Properties predicted by machine learning

- PuHf21Zn7Co16Ge2 in I4mm: ML-r2SCAN, from the Fermi surface ⟨ωp⟩ 1.93 eV
- Y4Sc16Zn15Cu5 in P4/mmm: ML-DFT-r2SCAN plasma energy 2.79 eV
- MgPtCuSi in F-43m: ML-DFT-r2SCAN plasma energy 6.74 eV
- CaLa2Si5Ni3 in Cm: ML-DFT-r2SCAN plasma energy 3.27 eV